Estimates from a network trained on simulations for possibly hypothetical materials:

According to ML-DFT (r2SCAN), hexagonal Pd6GeSb2 (#189) has an interband imaginary permittivity ε″ at 1 eV of 25.4.